Learned estimates of DFT results for materials that may not exist (not calculations).

Within ML-r²SCAN, the Mo$_{3}$La–a-ZrO$_{2}$ interface (remark: a learned potential made the glass) is found to have a W$_{sep}$ (unrelaxed) of 3.01 J m⁻².
Within ML-r²SCAN, amorphous Zr–Ti–Ge–Si (47 at.% Zr, 34 at.% Ti, 16 at.% Ge and 3 at.% Si) (remark: a learned potential made the glass; the modulus is about 15% above a fully relaxed glass's) is found to have a modulus of elasticity in tension of 99 GPa.
Sc$_{7}$As$_{2}$Ru$_{3}$ (space group R3m) was studied in ML-r²SCAN, where its intrinsic resistivity at 300 K equals 143 μΩ·cm.
Within ML-r2SCAN+U, YCoF$_{7}$ (space group P2$_{1}$/c) is found to have a modulus of rigidity (G) of 36.3 GPa.
Within ML-GGA-PBEsol, a (001) slab of CsAlSc$_{4}$Te$_{8}$ (space group C2/m) is found to have a γ$_{surf}$ of 0.18 J m⁻².
Within ML-HSE, Li$_{3}$AsO$_{4}$ (space group I4/mmm) is found to have an estimated band-gap energy of 4.46 eV.
Sb on Nb's site in Nb2Co2AlSb (space group I-42d) (in the growth that favours it most) was studied in ML-r2SCAN+rVV10 with HSE06 band edges (remark: further charges may be stable), where its E$_{form}$ (E$_{F}$ at midgap) equals 1.20 eV.
a platinum (111)/Al-terminated titanium aluminum carbide 312 (0001) stack was studied in ML-r2SCAN+rVV10 (remark: this method failed a lab check), where its ideal work of separation equals 4.85 J m⁻².